A fitted model's guesses for real and hypothetical materials

ML-r2SCAN+rVV10 predicts that SrAgVTe3 in R3 has a spin polarisation at Fermi level of 92 %.

ML-r2SCAN predicts that orthorhombic ZrVFeMo3Ru3 in Imma, #74 has an interband ε2 (5 eV) of 13.5.

ML-r2SCAN predicts that Ru2MnGa in I4/mmm has a permittivity at 633 nm (ε1) of 3.8.

ML-r2SCAN gives rhombohedral BaLa2Ag2Cu2 in R-3m, #166 a cohesive energy of 3.48 eV/atom.